Properties predicted by machine learning (not calculations).

Ge2TeSe (R3m), N_Te
functional: ML-DD-RSH-CAM
remark: further charges may be stable
(0/1-) thermodynamic transition level above the valence band edge: 0.00 eV

Co2YCP (Cmcm), V_P^×, P-rich
functional: ML-DFT-r2SCAN
defect formation enthalpy ΔH_f: 3.76 eV

Rh8NbCa3 (R3m)
functional: ML-DFT-r2SCAN
shear modulus of elasticity: 66 GPa

2L-Ta2AgF12
functional: ML-r2SCAN+rVV10
remark: this method failed a lab check
energy per unit area required to separate the layers: 0.259 J/m^2

AlTc3Mn2Sc (0 0 1) (P42/mmc)
functional: ML-DFT-r2SCAN
electron work function: 3.74 eV

Al8Zr2VSc (Pmmm)
functional: ML-DFT-r2SCAN
shear modulus of elasticity: 84 GPa

Ti5Na4O12 (Cm), Co_Ti
functional: ML-r2SCAN with HSE06 band edges
remark: further charges may be stable
(0/1-) thermodynamic transition level above the valence band edge: 1.89 eV

ZnGeO3 (R3c), pair of Ge_Zn and Zn_Ge antisite defects, charge: 0
functional: ML-DFT-r2SCAN
antisite pair formation energy (nearby sites): 0.56 eV

LuAs7O19 (P-6c2)
functional: ML-DFT-r2SCAN
remark: without LO-TO splitting
highest optical phonon frequency at Γ: 1012 cm^-1

a-SiO2/a-HfO2 (In oxide layer)
functional: ML-DFT-r2SCAN
remark: a learned potential made the glass; this method failed a lab check; the HfO2 is largely crystalline
threshold voltage shift: -0.168 V

PbSrRb2Cl6 (P21/c)
functional: ML-DFT-HSE06
predicted energy gap: 5.36 eV

MnPtMg2Sr (I4mm)
functional: ML-DFT-r2SCAN
Drude plasma frequency: 3.89 eV

Ta2Mn3O8 (C2/c)
functional: ML-r2SCAN+U
bulk modulus B_0: 122 GPa

B4O3N2 (Fmm2)
functional: ML-DD-RSH-CAM with spin-orbit coupling
predicted energy gap: 7.82 eV

TaPt3/GaAs(100) stack
functional: ML-DFT-r2SCAN
interface energy per unit area: 1.05 J/m^2

Mn2FeReO6 (P21/c), (101) surface, from the bulk band edges
functional: ML-r2SCAN+U
ionization potential (IP): 4.56 eV

Cd7MgTe8 (F-43m), La_Cd, in the growth that favours it most
functional: ML-r2SCAN+rVV10 with HSE06 band edges
remark: further charges may be stable
formation energy ΔE_f with the Fermi level at the center of the bandgap: 1.18 eV

Bi(0001)/matlockite-structured LaOBr(001) interface
functional: ML-r2SCAN+rVV10
remark: this method failed a lab check
reversible work per unit area to separate the interface into two free surfaces: 0.22 J/m^2

SnRaSiO5 (1 1 -1) (C2/c)
functional: ML-DFT-r2SCAN
ionization potential (IP): 5.32 eV

Mn5Ra6O16 (0 1 0) (Cmce)
functional: an ML model of the study of adsorption in HSE06+D4 (starting from r2SCAN+rVV10's structures)
HSE06-D4 adsorption energy of CO: -0.47 eV

LiSi3N4 (Cm), V_N
functional: ML-DD-RSH-CAM
remark: further charges may be stable
(0/1-) thermodynamic transition level above the valence band edge: 4.34 eV

crystalline Hf3ScN4/a-Al2O3 interface
functional: ML-DFT-r2SCAN
remark: a learned potential made the glass; this method failed a lab check
Φ_m,eff: 4.91 eV

Ba4Po2Ge3TeSe6 (R-3)
functional: ML-DD-r2SCANH with spin-orbit coupling
predicted energy gap: 1.72 eV

Pm-3m Ti3AlN(110) on Pbcn Rh2O3(100)
functional: ML-r2SCAN+rVV10
remark: this method failed a lab check
work per unit area to separate the interface into two free surfaces: 6.11 J/m^2

La0.5Y0.5InO3/LaGa0.25Sc0.75O3, strained to PbSnO3 (001)
functional: an ML model of a dielectric-dependent hybrid + SOC
remark: this method failed a lab check
valence band offset (La0.5Y0.5InO3 relative to LaGa0.25Sc0.75O3): 0.16 eV

amorphous Ge14As27Te53Se6
functional: ML-DFT-HSE06
remark: a learned potential made the glass
predicted band gap excluding tail states: 1.42 eV

Bi2AuZr6 (P-62m), V_Au^×, Au-rich
functional: ML-DFT-r2SCAN
defect formation enthalpy ΔH_f: 2.96 eV

La2MnNi3Ag4 (P-4m2), Mn and Ni on each other's sites, charge: 0
functional: ML-DFT-r2SCAN
antisite pair formation energy (nearby sites): 0.00 eV

Mg5Zr4Ho (0 0 1) (P4/mmm)
functional: ML-DFT-r2SCAN
electron work function: 3.15 eV

La2O3 (P-3m1), Ir_La
functional: ML-DFT-HSE06
remark: further charges may be stable
(1+/0) thermodynamic transition level above the valence band edge: 1.76 eV

SnMgTe2 (P3m1)
functional: ML-r2SCAN+rVV10
remark: without LO-TO splitting
highest optical phonon frequency at Γ: 242 cm^-1

ZnMgK2As2 (P4322)
functional: ML-r2SCAN+rVV10
m_h*: 0.82 m0